| compound | symmetry | case | functional | median heat-carrier speed [km/s] |
|---|---|---|---|---|
| Be2SnS4 | P-42m | at 300 K | ML-r2SCAN+rVV10 | 3.0 |